Machine-learning estimates, not calculations

o-hafnium dioxide [Pca2_1], C_O-Lu_Hf complex by ML-estimated HSE06 → binding energy of the complex (C_O (q = +6) + Lu_Hf (q = -1) → (C_O-Lu_Hf) (q = +5), positive if bound) 1.22 eV
Si (elemental silicon), Ge_Si-Pd_Si complex by ML-estimated HSE06 → binding energy of the complex (Ge_Si (q = 0) + Pd_Si (q = +1) → (Ge_Si-Pd_Si) (q = +1), positive if bound) 0.07 eV
monoclinic gallia, Sc_Ga-Si_O complex by ML-predicted HSE06 → binding energy of the complex (Sc_Ga (q = 0) + Si_O (q = +2) → (Sc_Ga-Si_O) (q = +2), positive if bound) 0.09 eV